These calculated values have been blurred a little, so none is exact

β-trisilicon tetranitride (space group P6<sub>3</sub>/m, no. 176), Br hopping between interstitial positions, 1- charge state | approximate HSE | migration barrier along [0 0 1]: 0.67 eV
orthorhombic hafnium(IV) oxide (space group Pca2<sub>1</sub>, no. 29), (Si<sub>Hf</sub>–C<sub>O</sub>) defect complex | approximate HSE | transition level ε(+1/−2) measured from the VBM: 3.87 eV
monoclinic ZrO2 (space group P21/c), Ca on Zr's site next to Ca on Zr's site | approximate HSE (remark: the host may rearrange around Ca_Zr–Ca_Zr(0); the host may rearrange around Ca_Zr–Ca_Zr(-1)) | transition level ε(0/−1) measured from the VBM: 0.63 eV
HfZrO4 (space group Pc), La on Zr's site next to Ta on Hf's site, an ordered alloy | approximate HSE | pair binding energy (energy released on pairing) for La<sub>Zr</sub><sup>0</sup> + Ta<sub>Hf</sub><sup>+1</sup> -> (La<sub>Zr</sub>–Ta<sub>Hf</sub>)<sup>+1</sup>: 0.16 eV
alpha-aluminum(III) oxide, (Cu<sub>i</sub>–Zn<sub>Al</sub>) defect complex | approximate HSE (remark: the host may rearrange around Zn_Al–Cu_i(-2); Zn_Al–Cu_i can rearrange into a lower defect) | transition level ε(0/−2) measured from the VBM: 6.83 eV
gallium mononitride, (Li<sub>i</sub>–Mg<sub>Ga</sub>) defect complex | approximate HSE | pair binding energy (energy released on pairing) for neutral pair from neutral constituents: 3.34 eV
aluminium nitride, (Mg<sub>Al</sub>–Ge<sub>Al</sub>) defect complex | approximate HSE | pair binding energy (energy released on pairing) for E<sub>F</sub> at the CBM: -0.33 eV
3C-carborundum (space group F-43m, no. 216), (Va<sub>Si</sub>–Al<sub>Si</sub>) defect complex | approximate HSE (remark: Al_Si–v_Si(-1) can rearrange into a lower defect; Al_Si–v_Si can rearrange into a lower defect; v_Si can rearrange into a lower defect) | pair binding energy (energy released on pairing) for E<sub>F</sub> at midgap: 0.1 eV